ML estimates for possibly hypothetical materials (not simulated directly):

ML-PBEsol gives Y2Ti2MoGa (space group P4/mmm) a rigidity modulus of 37.5 GPa.

ML-r2SCAN+U and HSE06 gives CaLa$_{2}$O$_{6}$V (space group P$\bar{1}$, no. 2) a static ε$_{r}$ of 27.0.

ML-r2SCAN+rVV10 with HSE06 band edges predicts that Cu$_{3}$AsS$_{4}$ (010) covered by RuB$_{2}$ (001) (remark: this method failed a lab check) has an electron injection barrier of 0.47 eV.

ML-HSE06 + SOC predicts that In$_{x}$Al$_{1-x}$As (x = 0.25)/In$_{x}$Ga$_{1-x}$P (x = 0.4375), (001) orientation, at the in-plane lattice constant of AlAs$_{0.75}$Sb$_{0.25}$ (remark: this method failed a lab check) has a valence band offset E$_{v}$(In$_{0.25}$Al$_{0.75}$As) − E$_{v}$(In$_{0.4375}$Ga$_{0.5625}$P) of -0.07 eV.

ML-r2SCAN+rVV10 with HSE06 band edges predicts that an Au (110) contact to ML SnO (remark: this method failed a lab check) has an electron injection barrier of 1.60 eV.

ML-r2SCAN+rVV10 with HSE06 band edges gives a CuBS$_{2}$ (110)/trigonal SiO$_{2}$ (01$\bar{1}$1) junction a valence band offset E$_{v}$(CuBS$_{2}$) − E$_{v}$(SiO$_{2}$) of 3.13 eV.

ML-HSE06 + SOC predicts that In$_{x}$Ga$_{1-x}$As (x = 0.4375)/GaAs$_{1-x}$P$_{x}$ (x = 0.375), (001) orientation, at the in-plane lattice constant of GaAs (remark: this method failed a lab check) has a valence band offset E$_{v}$(In$_{0.4375}$Ga$_{0.5625}$As) − E$_{v}$(GaAs$_{0.625}$P$_{0.375}$) of 0.27 eV.

ML-r2SCAN with HSE06 band edges gives a Ga antisite on the Ag site in Ag$_{2}$GaInO$_{4}$ (space group P$\bar{3}$m1, no. 164) (remark: further charges may be stable) an ε(+/0) − E$_{v}$ of 1.22 eV.

ML-r2SCAN predicts that Fe4NiGa2 (space group R-3m) has a predicted band gap E$_{g}$ of 0.00 eV.

ML-r2SCAN+rVV10 with HSE06 band edges gives a Ba$_{3}$In$_{2}$O$_{6}$ (001)/rhombohedral Al$_{2}$O$_{3}$ (0001) junction a valence band offset E$_{v}$(Ba$_{3}$In$_{2}$O$_{6}$) − E$_{v}$(Al$_{2}$O$_{3}$) of 1.12 eV.

ML-HSE06 + SOC predicts that In$_{x}$Ga$_{1-x}$As (x = 0.625)/In$_{0.4375}$Ga$_{0.5625}$As$_{0.6875}$Sb$_{0.3125}$, (001) orientation, at the in-plane lattice constant of InP (remark: this method failed a lab check) has a valence band offset E$_{v}$(In$_{0.625}$Ga$_{0.375}$As) − E$_{v}$(In$_{0.4375}$Ga$_{0.5625}$As$_{0.6875}$Sb$_{0.3125}$) of -0.35 eV.

ML-r2SCAN+rVV10 with HSE06 band edges predicts that monolayer MoS2 on NiTe2 (remark: this method failed a lab check) has an electron injection barrier of 0.54 eV.

ML-r2SCAN gives the a-SiO$_{2}$/a-HfO$_{2}$ heterostructure with a ternary oxide interlayer of 75 cation% Ce and 25 cation% In (remark: a learned potential made the glass; this method failed a lab check; the HfO2 is largely crystalline) a V$_{t}$ shift of -0.422 V.

ML-r2SCAN predicts that the NiB–CdSe (0001) interface has a γ$_{int}$ of 1.07 J/m2.

ML-r2SCAN+rVV10 predicts that Br$_{5}$CoF$_{5}$La$_{6}$ (space group P$\bar{1}$, no. 2) has a conduction-band effective mass of 8.2 m0.

ML-RPBE gives the (001) surface of La4Ni3RuSi4 (space group P-4m2) a *OH adsorption energy ΔE from RPBE of -1.41 eV.

ML-r2SCAN predicts that TlGaO2 (space group C2/c) has an ion-clamped dielectric constant (r²SCAN) of 4.96.

ML-r2SCAN gives C$_{4}$Sc$_{3}$Si$_{2}$V$_{3}$W (space group Pm$\bar{3}$m, no. 221) a mean linear CTE at 300 K of 7.4 10⁻⁶/K.

ML-r2SCAN predicts that CsSiSO (space group Pnnm) has a conduction-band effective mass of 0.82 m0.

ML-r2SCAN+rVV10 with HSE06 band edges predicts that interstitial Ag in Ag$_{3}$NbS$_{4}$ (space group P$\bar{4}$3m, no. 215) (remark: further charges may be stable) has an ε(+/0) − E$_{v}$ of 1.72 eV.

ML-r2SCAN+rVV10 gives the (0001) C$_{14}$Cs$_{3}$ surface (space group P$\bar{3}$m1, no. 164) an E$_{surf}$ of 0.17 J/m2.

ML-r2SCAN+U gives C$_{4}$H$_{20}$Cl$_{4}$CoN$_{2}$O$_{4}$ (space group P$\bar{1}$, no. 2) a ΔH$_{f}$ of -0.68 eV/atom.

ML-r2SCAN gives Br$_{3}$ClFe$_{4}$O$_{14}$ (space group C2/c, no. 15) (at 300 K) a κ$_{L}$ (isotopically pure) of 1.58 W m-1 K-1.

ML-r2SCAN predicts that BeB12H12 (space group Pmn21) has a conduction-band effective mass of 2.09 m0.